Estimated by a model fitted to DFT

| compound | symmetry | system | theory | result |
|---|---|---|---|---|
| Al2O3 | R-3c | Se_O + V_O complex in charge state -2, corundum | surrogate HSE06 | rate-limiting migration barrier 5.44 eV |
| ZrO2 | P42/nmc | Bi(i)^+5, tetragonal | ML-HSE06 | migration enthalpy 2.67 eV |
| garnet Y3Al5O12 | - | +4 state of Zr interstitial | surrogate r2SCAN | migration barrier 1.7 eV |
| 4H-SiC | - | P in interstitial configuration, q = 0 | ML-estimated r2SCAN | migration energy 1.36 eV |
| zinc-blende CdTe | - | vacancy-assisted N on Te sites (with V_Te) with charge +1 | estimated r2SCAN | diffusion barrier 1.5 eV |
| Co | - | Li_Co–V_Co complex, hcp | ML-r2SCAN | hopping barrier for long-range diffusion 0.84 eV |
| zinc-blende ZnTe | - | Hf(Zn) diffusing via V(Zn) in charge state 0 | estimated r2SCAN | migration energy 1.46 eV |
| La2O3 | - | interstitially diffusing Se [0], hexagonal | surrogate r2SCAN | energy barrier for diffusion (excluding formation) 0.8 eV |